CsCuWSb4 (I-4), (100) surface by ML-DFT (r2SCAN) -> valence band maximum below the vacuum level 4.01 eV
(010) Ag2 Cd2 Fe1 O12 V3 surface (Cc) by ML-DFT (PBEsol) -> valence band maximum below the vacuum level 6.02 eV
(010) Co2 Na7 O6 surface (Cc) by ML-r2SCAN+U -> valence band maximum below the vacuum level 3.06 eV
(112) Ag1 In1 S4 Zn2 surface (Pmn2₁) by ML-r2SCAN+rVV10 -> valence band maximum below the vacuum level 6.12 eV
(001) O4 Ra1 Sc2 surface (C2/c) by ML-DFT (r2SCAN) -> valence band maximum below the vacuum level 4.55 eV
(211̄) Ge7 O16 Ti1 surface (P2) by ML-DFT (r2SCAN) -> valence band maximum below the vacuum level 8.01 eV
(112̄4) As2 Cu1 Na1 Sr2 surface (P6̄m2) by ML-r2SCAN+rVV10 -> valence band maximum below the vacuum level 3.12 eV
(0001) Cd4 P3 Tl1 surface (R3̄m) by ML-r2SCAN+rVV10 -> valence band maximum below the vacuum level 3.83 eV
(010) potassium permanganate surface (P2₁/c) by ML-r2SCAN+U -> valence band maximum below the vacuum level 7.53 eV
(101) ordered Zn₀.₂₅Cd₀.₇₅SnTeO₆ surface (P1̄) by ML-DFT (r2SCAN) -> valence band maximum below the vacuum level 7.22 eV
(022̄1) Br2 C3 N6 surface (R3̄c) by ML-DFT (r2SCAN) -> valence band maximum below the vacuum level 7.07 eV
(201̄) Ag2 S1 Se2 Zr1 surface (C2/m) by ML-r2SCAN+rVV10 -> valence band maximum below the vacuum level 5.66 eV
BaGa2ZrO6 (P-1), (12-2) surface by ML-DFT (r2SCAN) -> valence band maximum below the vacuum level 6.10 eV
Mg3Cd3Se2O4 (P4/mmm), (110) surface by ML-r2SCAN+rVV10 -> valence band maximum below the vacuum level 4.80 eV
(221) Ag1 F6 Pd1 Rh1 surface (Cmmm) by ML-DFT (r2SCAN) -> valence band maximum below the vacuum level 6.46 eV
TlAlP2S7 (C2), (001) surface by ML-DFT (r2SCAN) -> valence band maximum below the vacuum level 6.03 eV
(0001) O6 Si1 Te1 Zn1 surface (P3̄1c) by ML-DFT (r2SCAN) -> valence band maximum below the vacuum level 7.62 eV
SrTe6O13 (R-3), (3-1-21) surface by ML-DFT (r2SCAN) -> valence band maximum below the vacuum level 6.06 eV
(111) Cr1 F8 Na2 surface (P1̄) by ML-DFT (r2SCAN) -> valence band maximum below the vacuum level 8.86 eV
(001) Br1 C1 F4 O1 surface (Pnma) by ML-r2SCAN+rVV10 -> valence band maximum below the vacuum level 8.52 eV
(100) barium zirconium sulfide surface (Pnma) by ML-r2SCAN+rVV10 -> valence band maximum below the vacuum level 6.18 eV
(100) Al1 Mo1 O7 Sn2 V1 surface (Fd3̄m) by ML-r2SCAN+U+rVV10 -> valence band maximum below the vacuum level 4.60 eV
(001) Ag1 Na2 Se4 V1 surface (P4̄2m) by ML-DFT (r2SCAN) -> valence band maximum below the vacuum level 4.83 eV
(101̄) Hf2 S5 surface (P2₁/m) by ML-r2SCAN+rVV10 -> valence band maximum below the vacuum level 5.99 eV